{"formula": "KGa6Cu3Au", "sg": "P4/mmm", "case": "(110) surface", "xc": "ML-r²SCAN+rVV10", "work function [eV]": 3.72}